Hf2IBr3F2 in #62 | ML-r²SCAN+U+rVV10 | E_form: -2.2 eV per atom
Rb2MgBe6ZnF18 in P-1 | ML-DFT (r2SCAN) | electron effective mass m*: 0.7 m0
Ni5Al2O8 in #71 | ML-r²SCAN+U | valence-band hole effective mass: 2.0 m0
Tl2Pd(ZrO3)2 in #166 | ML-r²SCAN+rVV10 | electron effective mass m*: 1.0 m0
MgBe2N2 in #140, (103) slab | ML-DFT (r2SCAN) | surface formation energy: 1.4 J/m^2
AgAs2 in #14 | ML-hybrid DFT (HSE06) | estimated Eg: 0.7 eV
P4H14ClErO9 in #15 | ML-hybrid DFT (HSE06) (remark: 4f levels left out) | estimated Eg: 7.3 eV
NbMoSn2 in #51, (211) slab | ML-DFT (r2SCAN) | surface formation energy: 1.2 J/m^2
non-crystalline Zr-Ta-Ti-O (cation ratio Zr:Ta:Ti = 62:23:15) | ML-r²SCAN+rVV10 (remark: a learned potential made the glass) | ΔEf: -3.5 eV per atom
GaAs/In0.6875Ga0.3125As0.6875P0.3125 heterojunction grown on AlAs(001) | ML-HSE06 + spin-orbit coupling (remark: this method failed a lab check) | CBO (second layer − the first layer): -0.3 eV
non-crystalline Ta/Ti/Mg-doped SiO2 (9 cation % Ta, 8 cation % Ti and 6 cation % Mg) | ML-hybrid DFT (HSE06) (remark: a learned potential made the glass) | estimated gap with tail states: 4.7 eV
Cr(110) on Si3N4(10−10) (α-silicon nitride structure) | ML-r²SCAN+rVV10 (remark: this method failed a lab check) | interface separation energy: 3.2 J/m^2
Sc4Pt5Zn in #123, (100) slab | ML-DFT (r2SCAN) | surface formation energy: 1.7 J/m^2
CaCoTeSe in #186, (10-10) slab | ML-r²SCAN+rVV10 | IP: 5.0 eV
cubic AlSb, Be on the Al site | ML-hybrid DFT (HSE06) (remark: further charges may be stable) | acceptor ionization energy (0/-): 0.0 eV
non-crystalline Zr-Ti-Ta-O (cation ratio Zr:Ti:Ta = 61:25:14) | ML-r²SCAN+rVV10 (remark: a learned potential made the glass) | ΔEf: -3.5 eV per atom